A fitted model's guesses for materials that may not exist (not first-principles results):

- tetragonal P₂BTe (112) surface [I4̄2d, no. 122]: ML-r2SCAN meta-GGA surface formation energy 0.18 J/m2
- hexagonal Ru [P6₃/mmc, no. 194], isolated Ba impurity: ML-r2SCAN meta-GGA E_sol relative to the pure solute element 6.11 eV
- monoclinic Sc₂FeSi₂ [C2/m, no. 12], neutral missing scandium atom (VSc), scandium chemical potential at its upper limit: ML-r2SCAN meta-GGA ΔE_f 3.44 eV
- Pm-3m HoHg(110) on Fm-3m KBr(100): ML-r²SCAN+rVV10 with HSE06 band edges (remark: this method failed a lab check; 4f levels left out) n-type SBH 0.89 eV
- orthorhombic Bi₁₂Ga₁₁BO₄₈ [Cmmm, no. 65]: ML-HSE06 hybrid DFT formation energy -1.16 eV per atom
- rhombohedral Ir₂H₃ (101̄0) surface [R3̄c, no. 167]: ML-r2SCAN meta-GGA E_vac − E_F 5.20 eV
- trigonal CaLa₄Ti₄O₁₅ [P3̄c1, no. 165], evaluated at temperature T = 300 K: ML-r2SCAN meta-GGA κ_L (isotopically pure) 2.13 W/(m·K)
- thallium/c-BN (001): ML-r2SCAN meta-GGA interfacial energy γ 5.07 J/m2
- P3₂21 silica (101̄0)/I4̄ zinc aluminum selenide (100) heterointerface: ML-r²SCAN+rVV10 with HSE06 band edges VBO (SiO₂ relative to ZnAl₂Se₄) -3.23 eV
- monolayer germanium monosulfide/zirconium silicon sulfide: ML-r²SCAN+rVV10 unrelaxed separation energy per unit area 0.32 J/m2
- tetragonal Ca₂GeO₄ [I4̄2m, no. 121]: ML-HSE06 hybrid DFT high-frequency dielectric constant 2.72
- monoclinic Cu₂V₃O₈ (110) surface [C2/m, no. 12], from the bulk band edges: ML-r²SCAN+U valence band maximum below the vacuum level 5.94 eV
- monoclinic Mg₇CrGe₇N₁₆ [P2₁, no. 4]: ML-r2SCAN meta-GGA high-frequency dielectric constant ε_∞ (r2SCAN) 5.18
- monoclinic K₂Rb₄Ho₂LuI₁₅ [P2₁/m, no. 11]: ML-r²SCAN+rVV10 (remark: without LO-TO splitting) highest phonon wavenumber at q = 0 (without LO–TO splitting) 170 cm⁻¹
- niobium nitride/4H-SiC (0001̄): ML-r2SCAN meta-GGA interfacial energy γ -0.07 J/m2
- monoclinic InIrPt₄ [P2/c, no. 13], neutral missing platinum atom (VPt), platinum chemical potential at its upper limit: ML-r2SCAN meta-GGA ΔE_f 0.78 eV